None of the values below was calculated or measured; each is a machine-learned estimate of what the named method would yield. Some random noise has been added.

Within the ML-estimated HSE approximation, the pairing energy (energy cost of separating the pair) for neutral pair from neutral constituents for the Na_i–Br_Si complex in silicon-I takes the value about 1.3 eV.
What does ML-estimated r²SCAN give for the segregation energy per atom (most stable interface position minus a position inside the semiconductor) of an interface between YCu5 and Si (100) containing selenium on a host lattice site (remark: an idealized interface)? -2.5 eV.
For a system consisting of a vacancy with one Si and one C on neighbouring lattice sites in α-Ge, the ML-estimated HSE overall cluster binding energy (all species neutral, positive when more stable than the fully separated parts) is -0.4 eV.
ML-estimated r²SCAN relaxed separation energy per unit area for Fe (110) in contact with NiGe (011) across an interface containing 6.5 atoms of hydrogen per square nanometre (remark: not checked against measurements): 2.49 J/m².
If you need the association energy (neutral defects, energy cost of separating the pair) for the N-Ta pair (N_i–Ta_i) in diamond-cubic germanium (Fd-3m), ML-estimated HSE gives about 2.9 eV.
Next is Ir (111) on Ta2C (0001) with sulfur at an areal density of 1.7 nm^-2 trapped beneath the film (remark: not checked against measurements), where ML-estimated r²SCAN puts the relaxed interfacial work of separation at 4.2 J/m².
Question: For a vacancy of O next to interstitial W in tetragonal SrTiO3 (I4/mcm), what is the binding energy (positive if they attract) (between neutral defects) in ML-estimated HSE? Answer: 1.15 eV.
In the case of Sb on Si (100) with a single nitrogen interstitial at the interface (remark: an idealized interface), the segregation energy (dopant energy at the best interface site minus that inside the semiconductor) from ML-estimated r²SCAN is -0.8 eV.
The ML-estimated r²SCAN functional places the relaxed separation work (lower of the values for leaving the impurity on the film or on the substrate) for Mg (0001)/Ti-terminated Ti2GaC (0001) with an amount of nitrogen equivalent to 3/4 ML between film and substrate (remark: not checked against measurements) at 3.3 J/m².
Modelling carbon replacing zinc paired with bromine replacing tellurium (C_Zn–Br_Te) in ZnTe with ML-estimated HSE, one finds that the association energy for neutral defects (energy cost of separating the pair) is 0.7 eV.
The ML-estimated HSE functional places the binding energy (positive if they attract) (between neutral defects) for a complex of an interstitial Zr atom and an O atom occupying a Te lattice site in cubic zinc telluride at about 1.2 eV.
